C<sub>12</sub>H<sub>12</sub>ClCuN<sub>4</sub>O<sub>4</sub>S<sub>4</sub> (P-1) / ML-HSE / estimated band gap E<sub>g</sub> 2.22 eV
WSnZnO<sub>6</sub> (P-31c) / ML-HSE / estimated band gap E<sub>g</sub> 3.86 eV
V3Si2O8 (P21/c) / ML-HSE / estimated band gap E<sub>g</sub> 1.35 eV
CsCaBr3 (Pm-3m) / ML-HSE / estimated band gap E<sub>g</sub> 5.74 eV
In<sub>6</sub>Yb<sub>3</sub>BaSe<sub>14</sub> (P6<sub>3</sub>mc) / ML-HSE / estimated band gap E<sub>g</sub> 0.15 eV
CaNi4Sc2 (I4/mmm) / ML-HSE / estimated band gap E<sub>g</sub> 0.00 eV
Nb<sub>4</sub>InS<sub>8</sub> (P4/nmm) / ML-HSE06 with spin-orbit coupling / estimated band gap E<sub>g</sub> 0.03 eV
Mo<sub>2</sub>MgCN<sub>2</sub> (R-3m) / ML-HSE / estimated band gap E<sub>g</sub> 0.00 eV
Ba<sub>6</sub>Ge<sub>2</sub>OTe (Fm-3m) / ML-HSE / estimated band gap E<sub>g</sub> 0.19 eV
HfSrP<sub>2</sub>O<sub>2</sub>F<sub>19</sub> (P-1) / ML-HSE / estimated band gap E<sub>g</sub> 3.61 eV
UZr<sub>3</sub>Rb<sub>2</sub>S<sub>6</sub> (Fmmm) / ML-HSE / estimated band gap E<sub>g</sub> 0.00 eV
YCa<sub>2</sub>N<sub>2</sub>Cl (P-3m1) / ML-HSE / estimated band gap E<sub>g</sub> 2.60 eV
PdPaSb<sub>2</sub>S<sub>6</sub> (P-31m) / ML-HSE / estimated band gap E<sub>g</sub> 0.00 eV
BaNb2F12 (P1) / ML-HSE / estimated band gap E<sub>g</sub> 7.26 eV
EuRbGeS<sub>4</sub> (P2<sub>1</sub>) / ML-HSE / estimated band gap E<sub>g</sub> 1.27 eV
PaTi5In4Cu2 (Pmm2) / ML-HSE / estimated band gap E<sub>g</sub> 0.00 eV